Calculated results with some random noise added

| Compound | Space group | System | Theory | Remark | Result |
|---|---|---|---|---|---|
| Al2O3 (alumina) | C2/m | sulfur hopping between interstitial positions, θ-phase, q=0 | approximate hybrid DFT (HSE06) | - | migration barrier (along [0 1 0]) 0.09 eV |
| beta-Ga2O3 | C2/m | Ge on Ga's site next to Zr on Ga's site | approximate hybrid DFT (HSE06) | - | binding energy (positive if they attract) (Fermi level at the host's own trapped hole's level) -0.43 eV |
| monoclinic hafnium oxide | - | nitrogen interstitial defect complexed with tin at the hafnium position | approximate hybrid DFT (HSE06) | N_i can rearrange into a lower defect | binding energy (positive if they attract) (between neutral defects) 0.73 eV |
| GaP (gallium phosphide) | F-43m | antimony hopping between interstitial positions, zinc-blende, q=+1 | approximate DFT (r2SCAN) | - | migration barrier (in all three dimensions) 1.35 eV |
| rhombohedral lanthanum aluminate | - | strontium at the lanthanum position complexed with calcium at the lanthanum position | approximate hybrid DFT (HSE06) | - | transition level above valence band (-1/-2) 0.49 eV |
| cubic scandium oxide | Ia-3 | scandium vacancy defect complexed with zirconium at the scandium position | approximate hybrid DFT (HSE06) | the host may rearrange around Zr_Sc–v_Sc(+2); the host may rearrange around v_Sc(+2); a lower state of v_Sc(+2) may be missing | binding energy (positive if they attract) (Fermi level at the host's own trapped hole's level) -0.37 eV |
| hexagonal gallium nitride | - | iron at the gallium position complexed with fluorine at the nitrogen position | approximate hybrid DFT (HSE06) | - | binding energy (positive if they attract) (F_N(+2) + Fe_Ga(-1) → F_N–Fe_Ga(+1)) 1.75 eV |
| CaF2 (calcium fluoride) | Fm-3m | diffusion of the Cu_Ca-Vac_Ca complex, fluorite-type, q=-2, unpaired electrons: 1 | approximate DFT (r2SCAN) | - | migration barrier (in all three dimensions) 1.52 eV |
| h-boron nitride | P6_3/mmc | boron vacancy defect complexed with antisite nitrogen on the boron sublattice | approximate hybrid DFT (HSE06) | N_B–v_B(+2) may not be converged | transition level above valence band (+2/+1) 1.29 eV |
| ordered Hf0.5Zr0.5O2 | Pc | oxygen vacancy defect complexed with tungsten at the hafnium position, ordered alloy structure | approximate hybrid DFT (HSE06) | - | binding energy (positive if they attract) (W_Hf(0) + v_O(0) → W_Hf–v_O(0)) 0.83 eV |
| Nb | Im-3m | Pt migration by the vacancy mechanism, bcc, on Nb's site, paired with a vacancy of Nb | approximate DFT (r2SCAN) | - | migration barrier (in all three dimensions) 1.94 eV |
| alpha-quartz silica | - | carbon at the oxygen position complexed with arsenic at the silicon position | approximate hybrid DFT (HSE06) | As_Si–C_O(+4) may not be converged; As_Si–C_O can rearrange into a lower defect; the host may rearrange around As_Si–C_O(+2); the host may rearrange around As_Si–C_O(+4) | transition level above valence band (+4/+2) 0.16 eV |